Rough figures, taken from calculations and perturbed at random.

Turning to Pbcn MgTe2O5 (001) grown on R-3m CaCN2 (01-12), the approximate r2SCAN+rVV10 with HSE06 band edges CBO (MgTe2O5 − CaCN2) amounts to about -1.5 eV.
[approximate r2SCAN] The change in the band discontinuities ΔE_v and ΔE_c (AlAs minus GaAs) for Sc incorporated on Al or Ga sites at the AlAs/GaAs(001) heterojunction interface (1.56×10¹⁴/cm²) is 0.04 eV.
The short answer is that the approximate r2SCAN metastable E(0/1−) - E_VBM for a complex of a B substitutional on Al and a H interstitial (B_Al–H_i) in wurtzite AlN (#186) is 2.7 eV.
According to approximate HSE06, the (0 0 1) in-plane migration barrier for Cl migration by the interstitial mechanism in MoS2 (P63/mmc, bulk 2H, charge +1) equals about 0.07 eV.
Checked the approximate r2SCAN 3D migration energy barrier E_m for vanadium migration by the vacancy mechanism in Ti (P63/mmc, hcp, on Ti's site, paired with a vacancy of Ti) (remark: The search reached its limit of time before it had tried every likely hop, so a lower path is likelier than usual) and got about 0.49 eV.
The E_CBM - E(1+/0) for a complex of an As substitutional on N and a Li substitutional on Ga (As_N–Li_Ga) in wurtzite GaN (remark: As_N–Li_Ga can rearrange into a lower defect), according to approximate HSE06, is about 2.05 eV.
